Estimated by a model fitted to DFT

ML-estimated HSE06 predicts that La occupying one Sc site immediately neighbouring La substituting for Sc in cubic Sc2O3 in Ia-3 (remark: shallow levels aren't counted) has a +1/0 ionization level above the VBM of 0.51 eV. estimated HSE06 gives a single W atom replacing Si and O substituting for Si side by side in orthorhombic Si2N2O (remark: shallow levels aren't counted) an energy of the -2/-3 transition above the valence band top of 5.6 eV. ML-estimated HSE06 gives the F_i defect and one Re atom in place of a host Zn atom on neighbouring sites in InGaZnO4 in P2/m (an ordered alloy) a complex binding energy with E_F at mid-gap of 1.24 eV. surrogate HSE06 gives a complex of germanium on the beryllium site and a chlorine interstitial in wurtzite BeO a stabilization energy of the pair in Ge_Be(-2) + Cl_i(-1) → Ge_Be–Cl_i(-3) of 0.65 eV. ML-predicted HSE06 predicts that Zn on Si's site next to interstitial Fe in SiGe, ordered as zinc blende (the real alloy is random) has a fixed-charge binding energy for Zn_Si(-2) + Fe_i(+1) → Zn_Si–Fe_i(-1) of 0.9 eV. estimated r2SCAN gives Mg on interstitial sites with charge 0 in Ge in Fd-3m (diamond-cubic) an activation energy for migration of 1.09 eV. ML-estimated HSE06 gives the In_Si-O_C pair in 4H-SiC (remark: shallow levels aren't counted) a +1/0 level relative to the VBM of 2.58 eV. ML-estimated HSE06 gives Br on O's site next to W on Hf's site in monoclinic HfO2 a fixed-charge binding energy (q = +1) of 0.45 eV. ML-estimated HSE06 predicts that La on Ga's site next to Mo on Ga's site in beta-Ga2O3 (remark: shallow levels aren't counted) has a transition level above valence band (+2/+1) of 2.04 eV. ML-estimated HSE06 predicts that substitutional F on the As site adjacent to Ti at a site normally held by Ga in zinc-blende GaAs has a neutral complex dissociation energy of 0.79 eV. surrogate HSE06 predicts that a complex of Mg replacing a Zn atom and the Zn vacancy in zinc-blende ZnTe (remark: shallow levels aren't counted) has a E(0/-1) − E_VBM of 0.34 eV. ML-estimated HSE06 gives the Ba_Si-N_i pair in beta-Si3N4 a binding energy for all-neutral constituents of 2.49 eV.